Rough figures, taken from calculations and perturbed at random.

Entry for N on O's site next to Ti on Hf's site in HfZrO4 (Pc, an ordered alloy): approximate HSE06 complex binding energy (positive if bound) for N$_{O}^{1-}$ + Ti$_{Hf}^{0}$ -> (N$_{O}$-Ti$_{Hf}$)$^{1-}$ = about 0.72 eV.
In the case of the P–vacancy complex (P$_{Se}$–V$_{W}$) in 2H-tungsten diselenide (remark: P_Se–v_W(-3) may not be converged; P_Se–v_W can rearrange into a lower defect), the complex binding energy (positive if bound) for P$_{Se}^{1-}$ + V$_{W}^{2-}$ -> (P$_{Se}$-V$_{W}$)$^{3-}$ from approximate r2SCAN is about -0.50 eV.
Approximate r2SCAN predicts the complex binding energy (positive if bound) for Si$_{Hf}^{2-}$ + V$_{O}^{0}$ -> (Si$_{Hf}$-V$_{O}$)$^{2-}$ for the Si–vacancy complex (Si$_{Hf}$–V$_{O}$) in baddeleyite-type hafnium oxide (remark: some electrons of Si_Hf(-2) may be the host's own) to be 1.0 eV.
Applied to the B–vacancy complex (B$_{Mg}$–V$_{O}$) in magnesium oxide (remark: B_Mg–v_O can rearrange into a lower defect), approximate PBE0 gives the complex binding energy (positive if bound) for B$_{Mg}^{1+}$ + V$_{O}^{1+}$ -> (B$_{Mg}$-V$_{O}$)$^{2+}$ as 0.52 eV.
This section concerns the Al–Al complex (Al$_{Hf}$–Al$_{Zr}$) in ordered Hf$_{0.5}$Zr$_{0.5}$O$_{2}$ (Pc, compositionally ordered alloy) (remark: the host may rearrange around Al_Hf–Al_Zr(0)), whose complex binding energy (positive if bound) for Al$_{Hf}^{0}$ + Al$_{Zr}^{0}$ -> (Al$_{Hf}$-Al$_{Zr}$)$^{0}$ in approximate r2SCAN is 0.5 eV.
Approximate HSE06 complex binding energy (positive if bound) for Fermi energy at the conduction band edge for the B–O complex (B$_{Al}$–O$_{N}$) in aluminum nitride: about 1.27 eV.
The table lists the approximate HSE06 complex binding energy (positive if bound) for Li$_{Ga}^{2-}$ + V$_{N}^{1+}$ -> (Li$_{Ga}$-V$_{N}$)$^{1-}$ for the Li–vacancy complex (Li$_{Ga}$–V$_{N}$) in gallium nitride as 2.26 eV.
For Si on Hf's site next to Si on Hf's site in HfSiO4 (I41/amd) (remark: some electrons of Si_Hf–Si_Hf(-4) may be the host's own; Si_Hf–Si_Hf(-4) may not be converged), the complex binding energy (positive if bound) for Si$_{Hf}^{2-}$ + Si$_{Hf}^{2-}$ -> (Si$_{Hf}$-Si$_{Hf}$)$^{4-}$ at the approximate r2SCAN level of theory is 0.9 eV.
The approximate PBE0 result for the complex binding energy (positive if bound) for Ca$_{La}^{1-}$ + N$_{O}^{1-}$ -> (Ca$_{La}$-N$_{O}$)$^{2-}$ of the Ca–N complex (Ca$_{La}$–N$_{O}$) in rhombohedral lanthanum aluminate is about -0.3 eV.
This section concerns the Ti–Zn complex (Ti$_{In}$–Zn$_{In}$) in bixbyite indium oxide (remark: the host may rearrange around Ti_In–Zn_In(+2); the host may rearrange around Zn_In(+1)), whose complex binding energy (positive if bound) for Ti$_{In}^{1+}$ + Zn$_{In}^{1+}$ -> (Ti$_{In}$-Zn$_{In}$)$^{2+}$ in approximate r2SCAN is -0.01 eV.
For reference, the approximate HSE06 complex binding energy (positive if bound) for Fermi energy at mid-gap for Al on Hf's site next to Sr on Hf's site in HfO2 (Pca21) is 0.19 eV.
When In on Si's site next to P on Si's site in diamond cubic Si (Fd-3m) is treated with approximate HSE06, the complex binding energy (positive if bound) for In$_{Si}^{1-}$ + P$_{Si}^{1+}$ -> (In$_{Si}$-P$_{Si}$)$^{0}$ is 0.72 eV.
According to approximate HSE06, the complex binding energy (positive if bound) for Fermi energy at mid-gap for the Li–Si complex (Li$_{Zn}$–Si$_{Ga}$) in IGZO (P2/m, compositionally ordered alloy) equals 0.38 eV.
Using approximate HSE06, we find that the complex binding energy (positive if bound) for Ca$_{Al}^{0}$ + La$_{Al}^{0}$ -> (Ca$_{Al}$-La$_{Al}$)$^{0}$ for Ca on Al's site next to La on Al's site in alpha-Al2O3 (R-3c) is about 0.46 eV.
At the approximate HSE06 level, the complex binding energy (positive if bound) for Al$_{Ge}^{1-}$ + V$_{O}^{0}$ -> (Al$_{Ge}$-V$_{O}$)$^{1-}$ for the Al–vacancy complex (Al$_{Ge}$–V$_{O}$) in tetragonal germanium dioxide is 0.30 eV.
[approximate HSE06] The complex binding energy (positive if bound) for Fermi energy at mid-gap for the Ga–Ti complex (Ga$_{Al}$–Ti$_{Al}$) in aluminum nitride is 0.18 eV.
